Estimated by a model fitted to DFT

ML-predicted HSE06 predicts that S at a C site paired with Te replacing a C atom in 4H-SiC in P63mc (remark: shallow levels aren't counted) has a transition level above valence band (+4/+2) of 1.54 eV.
estimated HSE06 predicts that substitutional B on the Al site paired with a single In atom replacing Al at nearest-neighbour distance in wurtzite AlN has a Fermi-level-dependent binding energy at the valence band's top of 0.28 eV.
estimated HSE06 predicts that a nearest-neighbor pair of a vacancy on the oxygen site and strontium in place of one zinc atom in InGaZnO4 in P2/m (an ordered alloy) (remark: shallow levels aren't counted) has a +2/0 thermodynamic level (from VBM) of 2.57 eV.
estimated HSE06 gives Ti on Hf's site next to interstitial Mn in polar orthorhombic HfO2 (remark: shallow levels aren't counted) a transition level above valence band (+4/+3) of 1.41 eV.
surrogate HSE06 predicts that a single Hf atom replacing Zr as a nearest neighbour of a single Ba atom replacing Zr in monoclinic ZrO2 has a binding energy (positive if they attract) (Fermi level at the conduction band's bottom) of 0.03 eV.
ML-HSE06 gives substitutional La on the Ti sublattice paired with Nb at a Ti site in anatase TiO2 a charge-neutral pair binding energy of 2.67 eV.
estimated HSE06 predicts that a nearest-neighbor pair of K in place of one Hf atom and a B_Zr substitution in HfZrO4 in Pc (an ordered alloy) has a neutral-state association energy of 2.24 eV.
ML-predicted HSE06 predicts that a complex of the Ga interstitial and Ta substituting for Ga at nearest-neighbour separation in wurtzite GaN (remark: shallow levels aren't counted) has a +1/0 level below the conduction band minimum of 0.16 eV.